Estimated by a model fitted to DFT

Compound & Symmetry & Case & Functional & Result \\
\hline
zinc-blende InP & F-43m & S on P's site next to interstitial N & estimated HSE06 & E$_{b}$ ((S$_{\mathrm{P}}$-N$_{\mathrm{i}}$)$^{0}$ formed from S$_{\mathrm{P}}^{+1}$ + N$_{\mathrm{i}}^{-1}$, positive means attraction) 0.68 eV \\
rutile SnO$_{2}$ & - & Cl$_{\mathrm{O}}$–Al$_{\mathrm{Sn}}$ center & ML-predicted HSE06 & E$_{b}$ ((Al$_{\mathrm{Sn}}$-Cl$_{\mathrm{O}}$)$^{+1}$ formed from Al$_{\mathrm{Sn}}^{0}$ + Cl$_{\mathrm{O}}^{+1}$, positive means attraction) 0.98 eV \\
α-quartz GeO$_{2}$ & - & Mg$_{\mathrm{Ge}}$–Cu$_{\mathrm{Ge}}$ center & ML-predicted HSE06 & E$_{b}$ (Fermi level at the host's own trapped hole's level, positive means attraction) 0.94 eV \\
C & Fd-3m & Cd on C's site next to interstitial Ni & ML-predicted HSE06 & E$_{b}$ (neutral pair from neutral constituents, positive means attraction) 4.05 eV \\
baddeleyite (ZrO$_{2}$) & - & K$_{\mathrm{i}}$–Ga$_{\mathrm{Zr}}$ center & ML-HSE06 & E$_{b}$ ((Ga$_{\mathrm{Zr}}$-K$_{\mathrm{i}}$)$^{+1}$ formed from Ga$_{\mathrm{Zr}}^{0}$ + K$_{\mathrm{i}}^{+1}$, positive means attraction) 0.65 eV \\
wurtzite GaN & P6$_{3}$mc, No. 186 & F$_{\mathrm{i}}$–S$_{\mathrm{N}}$ center & ML-HSE06 & E$_{b}$ ((S$_{\mathrm{N}}$-F$_{\mathrm{i}}$)$^{+2}$ formed from S$_{\mathrm{N}}^{+1}$ + F$_{\mathrm{i}}^{+1}$, positive means attraction) -0.28 eV \\
α-quartz SiO2 & P3221 & interstitial K next to interstitial K & ML-HSE06 & E$_{b}$ (E$_{F}$ at midgap, positive means attraction) -0.95 eV \\
θ-Al2O3 & C2/m & Hf on Al's site next to interstitial Co & ML-HSE06 & E$_{b}$ (E$_{F}$ at midgap, positive means attraction) -0.46 eV \\